Surrogate-model predictions

At the estimated r2SCAN+rVV10 level, cubic DyH2 (111) grown on trigonal Ge2As2Te5 (0001) (remark: this method failed a lab check: work of separation) shows a work of separation of 1.04 J/m².

According to estimated r2SCAN+rVV10, C2/m NbAs2(20-1) on Cmcm AgCuS(100) (remark: this method failed a lab check: work of separation) has a work of separation of 0.96 J/m².

According to estimated r2SCAN+rVV10, tetragonal WSi2 (101) grown on rhombohedral GeSb2Te4 (0001) (remark: this method failed a lab check: work of separation) has a work of separation of 0.82 J/m².

According to estimated r2SCAN+rVV10, TiAl(101) on VC(110) (rock salt structure) (remark: this method has passed no lab check, and failed one on pairs that react) has a work of separation of 4.76 J/m².

According to estimated r2SCAN+rVV10, hexagonal Cr2AlC (10-10) grown on cubic Ir3Ge7 (110) has a work of separation of 2.53 J/m².

According to estimated r2SCAN+rVV10, F-43m BP(110) on Pnma YScO3(100) has a work of separation of 1.46 J/m².

At the estimated r2SCAN+rVV10 level, hexagonal Pd2Ge (10-10) grown on orthorhombic ZrPtGe (100) shows a work of separation of 3.79 J/m².

According to estimated r2SCAN+rVV10, monoclinic TaSb2 (001) grown on fcc Ni (111) has a work of separation of 3.81 J/m².

At the estimated r2SCAN+rVV10 level, P42/mnm MoO2(001) on Pnma BaCl2(100) (remark: this method failed a lab check: work of separation) shows a work of separation of 0.75 J/m².

According to estimated r2SCAN+rVV10, bcc K (111) grown on L10 NbIr (100) has a work of separation of 1.43 J/m².

At the estimated r2SCAN+rVV10 level, rhombohedral LiPb (10-11) grown on trigonal Ti2O (10-10) shows a work of separation of 2.39 J/m².

According to estimated r2SCAN+rVV10, Fm-3m BaTe(100) on R-3m MgAl2Se4(0001) has a work of separation of 0.25 J/m².

According to estimated r2SCAN+rVV10, fcc Cu (110) grown on α-MoGe2 (001) has a work of separation of 3.05 J/m².

According to estimated r2SCAN+rVV10, orthorhombic Pd7Se4 (010) grown on hexagonal CdS (10-10) (remark: this method failed a lab check: work of separation) has a work of separation of 1.06 J/m².

At the estimated r2SCAN+rVV10 level, rhombohedral RbDyS2 (11-20) grown on hexagonal CaIn2P2 (0001) shows a work of separation of 1.09 J/m².

According to estimated r2SCAN+rVV10, Pmmn TaNi3(100) on Cmce Ga(100) has a work of separation of 3.32 J/m².

According to estimated r2SCAN+rVV10, AlB2-type YSi2 (10-10) grown on orthorhombic SrRuO3 (010) has a work of separation of 3.02 J/m².

According to estimated r2SCAN+rVV10, cubic V3Sn (110) grown on cubic CaO (100) (remark: this method failed a lab check: work of separation) has a work of separation of 1.87 J/m².

At the estimated r2SCAN+rVV10 level, trigonal SiTe2 (0001) grown on cubic Cs2TeBr6 (111) (remark: this method failed a lab check: work of separation) shows a work of separation of 0.22 J/m².

According to estimated r2SCAN+rVV10, monoclinic TiO (20-1) grown on bcc Li (110) has a work of separation of 1.38 J/m².

At the estimated r2SCAN+rVV10 level, CaFe2O4-type SrY2O4 (001) grown on cubic Ca3SnO (110) shows a work of separation of 0.97 J/m².

At the estimated r2SCAN+rVV10 level, hexagonal Yb3Si5 (10-11) grown on cubic LiCl (100) (remark: this method failed a lab check: work of separation) shows a work of separation of 0.53 J/m².

At the estimated r2SCAN+rVV10 level, cubic MgAu (100) grown on tetragonal TiAl3 (001) shows a work of separation of 2.81 J/m².

According to estimated r2SCAN+rVV10, rhombohedral Pt3Te4 (0001) grown on rhombohedral NaHoS2 (0001) (remark: this method failed a lab check: work of separation) has a work of separation of 0.36 J/m².